Estimates for ideal, clean interfaces

| Compound | Method | Work of separation W_sep [J/m^2] |
|---|---|---|
| HfO2(011) [Pbca] on top of CdP2(110) [Pna2_1] | estimated r2SCAN+rVV10 | 1.19 |
| Si(110) [Fd-3m] on top of SrTiO3(110) [Pm-3m] | estimated r2SCAN+rVV10 | 1.74 |
| Zn(10-10) [P6_3/mmc] on top of Cr2AlC(0001) [P6_3/mmc] | estimated r2SCAN+rVV10 | 3.66 |
| Pnma PtSi(101) on P4/mbm YB4(100) | estimated r2SCAN+rVV10 | 2.97 |